Estimated by a model fitted to DFT

When the first-neighbour pair formed by Cd substituting for Al and F substituting for O in corundum (Al2O3) is calculated with ML-HSE06 (remark: shallow levels aren't counted), the energy of the +1/0 transition below the conduction band bottom is 7.53 eV.
When a Zn_W substitution beside a Re_W substitution in bulk 2H-WS2 is calculated with ML-HSE06 (remark: shallow levels aren't counted), the transition level below conduction band (0/-1) is 1.27 eV.
When a silver atom occupying a carbon site paired with an O_i interstitial in 4H-SiC is calculated with ML-estimated HSE06 (remark: shallow levels aren't counted), the ε(0/-1) measured down from the conduction band edge is 1.6 eV.
We ran surrogate HSE06 on a single Mg atom replacing Ti with the Sn-on-Ti substitution as its nearest neighbour in anatase TiO2 (I41/amd) (remark: shallow levels aren't counted) and found that its +1/0 transition level relative to the CBM (downward) is 2.84 eV.
We ran ML-estimated HSE06 on F substituting for O paired with interstitial Li in α-quartz SiO2 (remark: shallow levels aren't counted) and found that its 0/-2 thermodynamic level below the CBM is 0.12 eV.
We ran estimated HSE06 on the Br_Te-Si_Te complex in zinc-blende CdTe (remark: shallow levels aren't counted) and found that its +1/-1 thermodynamic level below the CBM is 1 eV.
We ran ML-estimated HSE06 on Be substituting for Ga paired with K on the Ga site in wurtzite GaN (remark: shallow levels aren't counted) and found that its -1/-2 level below the conduction band minimum is 1.57 eV.
We ran ML-estimated HSE06 on Na substituting for Hf paired with interstitial F in HfSiO4 (I41/amd) (remark: shallow levels aren't counted) and found that its charge transition level (0/-1) below the conduction band minimum is 6.26 eV.